Estimated by a model fitted to DFT

The first-neighbour pair formed by substitutional Ti on the Zr site and one K atom in place of a host Hf atom in HfZrO4 in Pc (an ordered alloy) was studied in ML-HSE06 (remark: shallow levels aren't counted), where its ε(-1/-3) referenced to the valence band edge equals 1.83 eV.
Li substituting for Zr beside substitutional Ge on the Zr sublattice in monoclinic ZrO2 was studied in ML-estimated HSE06 (remark: shallow levels aren't counted), where its 0/-1 level, VBM-referenced equals 1.06 eV.
Within ML-estimated r2SCAN, the interstitial Bi atom in the +1 charge state in zircon, ZrSiO4 is found to have a hopping barrier for long-range diffusion of 0.45 eV.
Within estimated HSE06, Ga substituting for O paired with Te substituting for O in θ-Al2O3 is found to have a Fermi-level-dependent binding energy at the valence band's top of -2.21 eV.
Within estimated r2SCAN, interstitial C atoms in the 0 charge state in ZnSe (zinc-blende) is found to have a hopping barrier for long-range diffusion of 0.94 eV.
Within surrogate HSE06, the Y_Ti-Fe_i complex in anatase TiO2 is found to have a binding energy in the neutral charge state of 2.85 eV.
Within ML-predicted HSE06, the 1NN complex of a single As atom replacing Hf with Sc at a site normally held by Hf in monoclinic HfO2 in P21/c is found to have a binding energy (Fermi level at mid-gap) of 0.37 eV.
Within ML-estimated HSE06, interstitial Fe beside F substituting for C in C in Fd-3m is found to have a fixed-charge binding energy for F_C(-1) + Fe_i(+1) → F_C–Fe_i(0) of 5.65 eV.
Within ML-predicted HSE06, substitutional Sb on the Al site and a single As atom replacing N on neighbouring sites in wurtzite AlN in P63mc is found to have a binding energy of the pair in charge state +1 of 0.67 eV.
Within ML-HSE06, Be on Mo's site next to C on Mo's site in bulk 2H-MoS2 is found to have a pair binding energy (Be_Mo(-1) + C_Mo(-1) → Be_Mo–C_Mo(-2)) of 0.63 eV.
Within surrogate HSE06, substitutional oxygen on the silicon sublattice next to interstitial potassium in 4H-SiC is found to have a binding energy (positive if they attract) (between neutral defects) of 2.19 eV.
Re substituting for Zn paired with the Si_Ga substitutional defect at nearest-neighbour distance in InGaZnO4 in P2/m (an ordered alloy) was studied in surrogate HSE06, where its binding energy, neutral complex from neutral partners equals -0.26 eV.
Within surrogate HSE06, a nearest-neighbor pair of a Mg_Al substitution and substitutional C on the O sublattice in rhombohedral perovskite LaAlO3 is found to have a binding energy for E_F pinned at mid-gap of 0.68 eV.
A H atom at an interstitial site beside K at a Si site in alpha-quartz SiO2 in P3221 was studied in ML-predicted HSE06, where its binding energy of the neutral pair equals 6.95 eV.
Within ML-predicted HSE06, the Ag_Ga-O_N complex in wurtzite GaN is found to have a pair binding energy at total charge +1 of 0.6 eV.
Within ML-HSE06, Y on the B sublattice in the first coordination shell of an interstitial Cl atom in bulk hexagonal BN is found to have a reaction energy gain for Y_B(0) + Cl_i(+1) → Y_B–Cl_i(+1) of 1.24 eV.
F on O's site next to Zr on Ga's site in β-Ga2O3 was studied in ML-HSE06, where its neutral-state association energy equals -0.62 eV.
Within surrogate HSE06, the Sn_Y-Be_i pair in bixbyite Y2O3 (remark: shallow levels aren't counted) is found to have a transition level above valence band (-1/-2) of 5.28 eV.
Within ML-predicted HSE06, the In_Si-Be_i complex in Si-I (remark: shallow levels aren't counted) is found to have a thermodynamic +1/-1 level above the valence band of 1.03 eV.
Within estimated HSE06, S on N's site next to interstitial Cl in Si2N2O in Cmc21 is found to have a binding energy (positive if they attract) (S_N(+1) + Cl_i(+1) → S_N–Cl_i(+2)) of -0.56 eV.
The 1NN complex of F at a site normally held by Ge with substitutional C on the Ge site in germanium was studied in ML-predicted HSE06 (remark: shallow levels aren't counted), where its E_C − ε(-1/-2) equals 0.03 eV.